# Predictions of a model fitted to DFT (not first-principles results)

ZnTl2SiS4 [I-4, no. 82] | ML-r2SCAN+rVV10 | electron effective mass m* 0.55 mₑ
Pd6Y7Ca2 [R3, no. 146], paired Ca-on-Pd and Pd-on-Ca antisites, charge: 0 | ML-DFT-r2SCAN | defect formation energy E_form of a closely spaced antisite pair 1.50 eV
HfY2O5 [Cmcm, no. 63] | ML-DFT-r2SCAN (remark: without LO-TO splitting) | highest-frequency Γ mode without LO–TO splitting 708 cm⁻¹
Li2SbVF12 [R-3, no. 148] | ML-r2SCAN+rVV10 | rigidity modulus 15.0 GPa
monolayer ZrS3 contacted by Ni(111) | ML-r2SCAN+rVV10 | unrelaxed W_sep 2.45 J/m^2
a-Sc0.68Si0.26La0.06O1.63 | ML-DFT-r2SCAN (remark: a learned potential made the glass) | formation energy per atom (ΔE_f) -3.45 eV per atom
ThO2(111) covered by Os(0001) | ML-r2SCAN+rVV10 with HSE06 band edges | E_c − E_F at the interface 2.70 eV
Ga14ZnAl7Mg12 [Cm, no. 8], (20-1) face | ML-r2SCAN+rVV10 | electron work function 3.98 eV
monolayer SnO contacted by TaS2 | ML-r2SCAN+rVV10 with HSE06 band edges (remark: this method failed a lab check) | E_c − E_F at the interface 3.28 eV
Cu3CdO4 [Pm-3n, no. 223] | ML-r2SCAN+U | predicted band gap E_g 0.83 eV
MnPtO3·H2O [Pnma, no. 62], hydrogen interstitial (H_i) | ML-DFT-HSE06 (remark: further charges may be stable) | (+/0) CTL above the VBM 1.91 eV
ZnC2O4 [P21/c], Sn on O's site, in the growth that favours it most | ML-r2SCAN with HSE06 band edges (remark: further charges may be stable) | formation energy with the Fermi level at midgap 4.24 eV